Compound & Functional & Remark & Electron barrier from the first layer into the second [eV] \\
\hline
KSb$_{0.5}$Ta$_{0.5}$O$_3$–KNb$_{0.5}$Ta$_{0.5}$O$_3$ heterointerface, strained to SrHfO$_3$ (001) & an ML model of a dielectric-dependent hybrid with spin–orbit coupling & this method failed a lab check & -0.98 \\
Na$_{0.5}$K$_{0.5}$NbO$_3$–KSb$_{0.5}$Ta$_{0.5}$O$_3$ heterointerface, strained to K$_{0.5}$Ag$_{0.5}$TaO$_3$ (001) & an ML model of a dielectric-dependent hybrid with spin–orbit coupling & this method failed a lab check & 1.56 \\
β-Ga$_{0.5}$Al$_{1.5}$O$_3$–β-AlGa$_{0.75}$In$_{0.25}$O$_3$ heterointerface, strained to β-AlIn$_{0.5}$Ga$_{0.5}$O$_3$ (010) & an ML model of a dielectric-dependent hybrid with spin–orbit coupling & this method failed a lab check & -0.81 \\
β-In$_{0.5}$Al$_{0.5}$GaO$_3$–β-Ga$_{0.5}$Al$_{1.5}$O$_3$ heterointerface, strained to β-Al$_{0.25}$Ga$_{1.75}$O$_3$ (010) & an ML model of a dielectric-dependent hybrid with spin–orbit coupling & this method failed a lab check & 1.65 \\
BaTiO$_3$–Ag$_{0.5}$K$_{0.5}$TaO$_3$ heterointerface, strained to AgNbO$_3$ (001) & an ML model of a dielectric-dependent hybrid with spin–orbit coupling & this method failed a lab check & 0.24 \\
β-Al$_{1.5}$In$_{0.25}$Ga$_{0.25}$O$_3$–β-In$_{0.5}$Al$_{0.5}$GaO$_3$ heterointerface, strained to β-Al$_{0.25}$Ga$_{1.75}$O$_3$ (001) & an ML model of a dielectric-dependent hybrid with spin–orbit coupling & this method failed a lab check & -0.93 \\
Pb$_{0.5}$Ba$_{0.5}$ZrO$_3$–PbZrO$_3$ heterointerface, strained to PrScO$_3$ (001) & an ML model of a dielectric-dependent hybrid with spin–orbit coupling & this method failed a lab check & -0.56 \\
SrTi$_{0.25}$Sn$_{0.75}$O$_3$–Sr$_{0.5}$Ca$_{0.5}$Zr$_{0.5}$Hf$_{0.5}$O$_3$ heterointerface, strained to CaZr$_{0.5}$Ge$_{0.5}$O$_3$ (001) & an ML model of a dielectric-dependent hybrid with spin–orbit coupling & this method failed a lab check & 0.82 \\
AgNbO3/PbTi0.5Ge0.5O3 on NaNbO3(001) & an ML model of a dielectric-dependent hybrid with spin–orbit coupling & this method failed a lab check & 1.14 \\
β-In$_{0.25}$Al$_{0.75}$GaO$_3$–β-Al$_{0.75}$In$_{0.5}$Ga$_{0.75}$O$_3$ heterointerface, strained to β-AlGaO$_3$ (001) & an ML model of a dielectric-dependent hybrid with spin–orbit coupling & this method failed a lab check & -0.47 \\
β-AlGaO3/β-Al1.5In0.25Ga0.25O3 on β-Al1.5In0.25Ga0.25O3(010) & an ML model of a dielectric-dependent hybrid with spin–orbit coupling & this method failed a lab check & -0.17 \\
β-Ga$_2$O$_3$–β-AlGa$_{0.75}$In$_{0.25}$O$_3$ heterointerface, strained to β-AlGaO$_3$ (010) & an ML model of a dielectric-dependent hybrid with spin–orbit coupling & this method failed a lab check & 0.61 \\
LaSc$_{0.25}$Al$_{0.75}$O$_3$–KTaO$_3$ heterointerface, strained to KTaO$_3$ (001) & an ML model of a dielectric-dependent hybrid with spin–orbit coupling & this method failed a lab check & -2.29 \\
SrGeO$_3$–NaSbO$_3$ heterointerface, strained to PbTiO$_3$ (001) & an ML model of a dielectric-dependent hybrid with spin–orbit coupling & this method failed a lab check & 0.12 \\
PbGe$_{0.75}$Zr$_{0.25}$O$_3$–LaInO$_3$ heterointerface, strained to Sr$_{0.5}$Pb$_{0.5}$Hf$_{0.75}$Ge$_{0.25}$O$_3$ (001) & an ML model of a dielectric-dependent hybrid with spin–orbit coupling & this method failed a lab check & 1.28 \\
β-Al0.75Ga1.25O3/β-Al1.5Ga0.5O3 on β-Al1.5In0.25Ga0.25O3(010) & an ML model of a dielectric-dependent hybrid with spin–orbit coupling & this method failed a lab check & 0.73 \\
KTaO$_3$–Pb$_{0.5}$Ba$_{0.5}$TiO$_3$ heterointerface, strained to PrScO$_3$ (001) & an ML model of a dielectric-dependent hybrid with spin–orbit coupling & this method failed a lab check & -0.31 \\
β-AlGaO$_3$–β-Al$_{1.5}$In$_{0.25}$Ga$_{0.25}$O$_3$ heterointerface, strained to β-Al$_{1.25}$Ga$_{0.75}$O$_3$ (010) & an ML model of a dielectric-dependent hybrid with spin–orbit coupling & this method failed a lab check & -0.21 \\
AgTaO$_3$–LaGaO$_3$ heterointerface, strained to NaNbO$_3$ (001) & an ML model of a dielectric-dependent hybrid with spin–orbit coupling & this method failed a lab check & 1.84 \\
β-Ga$_{1.25}$Al$_{0.75}$O$_3$–β-In$_{0.5}$Al$_{1.5}$O$_3$ heterointerface, strained to β-Al$_{1.25}$In$_{0.5}$Ga$_{0.25}$O$_3$ (001) & an ML model of a dielectric-dependent hybrid with spin–orbit coupling & this method failed a lab check & 0.21 \\
β-Al$_{1.25}$In$_{0.5}$Ga$_{0.25}$O$_3$–β-AlGa$_{0.75}$In$_{0.25}$O$_3$ heterointerface, strained to β-Ga$_2$O$_3$ ($\bar{2}$01) & an ML model of a dielectric-dependent hybrid with spin–orbit coupling & this method failed a lab check & 0.00 \\
KNb$_{0.5}$Ta$_{0.5}$O$_3$–BaTi$_{0.75}$Sn$_{0.25}$O$_3$ heterointerface, strained to SrZr$_{0.25}$Sn$_{0.75}$O$_3$ (001) & an ML model of a dielectric-dependent hybrid with spin–orbit coupling & this method failed a lab check & 0.19 \\
AgNbO$_3$–CaGe$_{0.5}$Sn$_{0.5}$O$_3$ heterointerface, strained to LaAl$_{0.75}$Ga$_{0.25}$O$_3$ (001) & an ML model of a dielectric-dependent hybrid with spin–orbit coupling & this method failed a lab check & 1.35 \\
Sr0.5Ca0.5TiO3/LaAl0.25Lu0.75O3 on SrTiO3(001) & an ML model of a dielectric-dependent hybrid with spin–orbit coupling & this method failed a lab check & 3.16 \\